A fitted model's guesses for possibly hypothetical materials (not first-principles results).

ML-r2SCAN with HSE06's shift run on amorphous La46Si38Co16 oxide (remark: a learned potential made the glass; this method failed a lab check) finished: estimated optical band gap E_g from the Tauc plot = 4.79 eV
ML-r2SCAN with HSE06's shift run on Si0.68Ti0.22Al0.1Ox glass (remark: a learned potential made the glass; this method failed a lab check) finished: estimated optical band gap E_g from the Tauc plot = 4.74 eV